Output of a DFT surrogate for materials that may not exist:

[ML-r²SCAN] SnNa3NbO6 [R-3c]: largest phonon band gap = 41 cm⁻¹
[ML-r2SCAN+U] AgCrP2O7 [P21/c]: Debye velocity = 3.92 km s⁻¹
[ML-r2SCAN shifted to the HSE06 gap] Cs2Li3AlO4 [Ibam]: linear absorption coefficient (direct transitions, 589 nm) = 0.0 per μm
[ML-r2SCAN+U] kaliochalcite (KCu2H3S2O10): splitting between the top valence band and the next same-spin band = 0.063 eV
[ML-r²SCAN] Pd2NiSn2 [R-3m]: lowest principal unscreened plasma frequency = 4.73 eV
[ML-r2SCAN+rVV10] MnTa2Se6 [C2/m]: Debye velocity = 2.00 km s⁻¹
[ML-r2SCAN+rVV10] LiTl2Br3 [Immm]: energy offset of the second conduction band from the first = 0.89 eV
[ML-r2SCAN+rVV10] Nb3Se4(10-10) with a Na(111) overlayer, fit 2: contact potential = -1.87 eV
[ML-r²SCAN] VInAgAu [R3m]: wavelength of the dip in reflectivity = 568 nm
[ML-r2SCAN+rVV10] CdAlSbTe [R3m], neutral Te vacancy: total magnetic moment change ΔM upon vacancy formation = 0.000 μ_B
[ML-r2SCAN+rVV10] CsUSbSe2F4 [C2/m]: energy separation to the next conduction band of the same spin = 0.08 eV
[ML-r²SCAN] CePd2Sr [P63/mmc]: volume dependence of the magnetic moment, ∂ln m/∂ln V = 0.38
[ML-r²SCAN] Ag4PbP10 [R3m]: vibrational free energy F_vib at T = 298 K = -6 meV/atom
[ML-r²SCAN] BaRu2Si4 [I4/mmm]: atomisation energy per atom including spin-orbit effects = 5.08 eV atom⁻¹
[ML-r2SCAN+rVV10] ZnCN2(110) with a La2Hf2O7(110) overlayer: interface dipole potential = -1.31 eV
[ML-r2SCAN+U] CaMnZnCd2Pt2O10 [C2/c]: strongest IR peak position = 528 cm⁻¹